Estimates, from a fitted model

Columns: ML-estimated polycrystalline bulk modulus [gigapascals]; ML-estimated volume per atom [Å³]; ML-estimated heat of formation [eV per atom]; ML-estimated highest optical phonon frequency [cm⁻¹]
Sr2NiScPO3 | 100 15.63 -2.6 640
Li2TaO4 | 90 10.72 -2.8 840
Ga2Co3Si6O18 | 120 11.09 -2.6 1100
CdF | 60 16.32 -1.8 280
TiGeO4 | 220 10.06 -2.6 860
Na2YF5 | 54 13.24 -3.7 480
CoOI | 32 20.3 -0.8 600
CdS0.1Se0.9 | 54 27.6 -0.73 260
HoMn3V4S12 | 77 17.79 -1.2 390
Sr4Cr3O7(AlO3) | 130 12.95 -2.9 790
Li2W7O22 | 80 12.70 -2.2 1000
Si7W3 | 220 13.44 -0.30 450
Nb2MnAs6 | 130 17.61 -0.47 310
Tb2Eu2CdGe3 | 59 25.1 -0.8 200
Cr3N2 | 270 9.32 -0.52 630
Ni8.34Sc0.66S8 | 120 14.42 -0.60 370